Rough figures, taken from calculations and perturbed at random

At the approximate r2SCAN level, the +2 state of Cu interstitial in HfO2 (monoclinic, unpaired electrons: 1) shows a migration barrier (in all three dimensions) of 3.17 eV. According to approximate r2SCAN, Ga(i) [+3] in Al2O3 (θ-phase) has a diffusion barrier (along [0 1 0]) of 0.73 eV. At the approximate HSE06 level, substitutional cadmium on the gallium sublattice next to a H_i interstitial in zinc-blende GaP shows a pair binding energy for a Fermi level at the valence band's top of 0.85 eV. According to approximate HSE06, As vacancy in zinc-blende AlAs (F-43m) has a ε(+1/-1) measured down from the conduction band edge of 0.67 eV. According to approximate r2SCAN, P_i^+1 in CdTe (F-43m) (zinc-blende) (remark: At the highest saddle the closed shell isn't the lowest electronic state) has a migration enthalpy (in all three dimensions) of 0.67 eV. At the approximate r2SCAN level, interstitially diffusing Ge with charge +2 in Cu2O (Pn-3m) (cuprite) shows a migration barrier (in all three dimensions) of 0.52 eV. At the approximate HSE06 level, B occupying one Si site and interstitial K side by side in alpha-quartz SiO2 (remark: the host may rearrange around B_Si–K_i(-2); some electrons of B_Si–K_i(-2) may be the host's own; the host may rearrange around K_i(-1)) shows an energy gain upon B_Si(-1) + K_i(-1) → B_Si–K_i(-2) of -0.95 eV. According to approximate HSE06, a nearest-neighbor pair of a Be_Si substitution and substitutional B on the C sublattice in 4H-SiC (remark: B_C–Be_Si(+3) can rearrange into a lower defect; B_C–Be_Si(+2) can rearrange into a lower defect; B_C–Be_Si(+2) has rearranged away from the named sites; B_C–Be_Si can rearrange into a lower defect) has a E(+3/+2) − E_VBM of 0.81 eV. At the approximate HSE06 level, interstitial C with charge -2 in ZnTe (F-43m) (zinc-blende) shows a diffusion barrier (in all three dimensions) of 0.92 eV. At the approximate r2SCAN level, Zr_i^+2 in BN (zinc-blende) shows a migration barrier (in all three dimensions) of 3.22 eV. At the approximate HSE06 level, Ge substituting for La next to an O_i interstitial in hexagonal La2O3 (remark: the host may rearrange around Ge_La–O_i(-3); some electrons of Ge_La–O_i(-5) may be the host's own; the host may rearrange around Ge_La–O_i(-5)) shows a transition level above valence band (-3/-5) of 4.54 eV. At the approximate HSE06 level, the N-on-O substitution paired with the Sn-on-Ga substitution at nearest-neighbour distance in beta-Ga2O3 shows a binding energy (positive if they attract) (Fermi level at the host's own trapped hole's level) of -2.89 eV.